Properties predicted by machine learning for materials that may not exist:

At the ML model of a learned potential level, (SiO2)0.478(SrO)0.411(Al2O3)0.111 glass shows a ρ of 3.3 g/cm^3.
According to an ML model of a learned potential, Np22Si7Te51S20 glass has a ρ of 4.8 g/cm^3.
At the ML model of a learned potential level, Si0.52Ta0.39Al0.09O1.645N0.337 glass shows a ρ of 4.4 g/cm^3.
According to an ML model of a learned potential, Si0.67Ta0.24Ti0.09O1.105N0.677 glass has a ρ of 4.1 g/cm^3.
According to an ML model of a learned potential, As10Sb18Se72 glass has a ρ of 4.7 g/cm^3.
At the ML model of a learned potential level, (SiO2)0.64(Y2O3)0.163(MgO)0.198 glass shows a ρ of 3.3 g/cm^3.
According to an ML model of a learned potential, (SiO2)0.882(Al2O3)0.075(TiO2)0.043 glass has a ρ of 2.2 g/cm^3.
At the ML model of a learned potential level, Ga7Ge7Sb13Te56S17 glass shows a ρ of 5.2 g/cm^3.
According to an ML model of a learned potential, (SiO2)0.594(Sc2O3)0.29(SrO)0.116 glass has a ρ of 3.2 g/cm^3.
According to an ML model of a learned potential, (SiO2)0.723(MgO)0.23(La2O3)0.047 glass has a ρ of 2.8 g/cm^3.
According to an ML model of a learned potential, Ga8As37Te40Se15 glass has a ρ of 5.1 g/cm^3.
At the ML model of a learned potential level, amorphous Se58Ti38Al4 oxynitride with 31% N shows a ρ of 4.2 g/cm^3.
At the ML model of a learned potential level, amorphous Si56Sr28Sc11Ti5 oxynitride with 14% N shows a ρ of 3.3 g/cm^3.
According to an ML model of a learned potential, Si0.66Sc0.19Al0.1La0.05O1.093N0.491 glass has a ρ of 3.1 g/cm^3.
At the ML model of a learned potential level, Si0.93Ti0.07O1.607N0.262 glass shows a ρ of 2.4 g/cm^3.
According to an ML model of a learned potential, Si0.6Ta0.4O1.241N0.639 glass has a ρ of 4.8 g/cm^3.
According to an ML model of a learned potential, amorphous Sb9Ge19Ga10Te56S6 has a ρ of 5.3 g/cm^3.
At the ML model of a learned potential level, Ge21Si6Sb5Se68 glass shows a ρ of 3.9 g/cm^3.
At the ML model of a learned potential level, amorphous Al65Ta28Si7 oxide shows a ρ of 4.5 g/cm^3.
At the ML model of a learned potential level, amorphous La61Ti27As12 oxide shows a ρ of 5.4 g/cm^3.
According to an ML model of a learned potential, (SiO2)0.907(La2O3)0.049(Ta2O5)0.027(Al2O3)0.016 glass has a ρ of 2.8 g/cm^3.
At the ML model of a learned potential level, Ga46As17Te37 glass shows a ρ of 5.1 g/cm^3.
According to an ML model of a learned potential, amorphous Ge88Al8Y4 oxynitride with 14% N has a ρ of 3.6 g/cm^3.
At the ML model of a learned potential level, amorphous In35S50Te15 shows a ρ of 4.6 g/cm^3.
According to an ML model of a learned potential, Ga5Si8Se73S14 glass has a ρ of 3.6 g/cm^3.
According to an ML model of a learned potential, Ge12As4Te84 glass has a ρ of 5.5 g/cm^3.
According to an ML model of a learned potential, Ga16As15Se69 glass has a ρ of 4.4 g/cm^3.
According to an ML model of a learned potential, amorphous As76Sc24 oxide has a ρ of 3.6 g/cm^3.
At the ML model of a learned potential level, amorphous Ge35Si17Ga33Se15 shows a ρ of 4.6 g/cm^3.
According to an ML model of a learned potential, Al0.42Si0.33La0.25O0.958N0.472 glass has a ρ of 4.0 g/cm^3.
At the ML model of a learned potential level, amorphous Si54Sc23Ta23 oxynitride with 30% N shows a ρ of 4.3 g/cm^3.
According to an ML model of a learned potential, amorphous As24Sb18S58 has a ρ of 3.5 g/cm^3.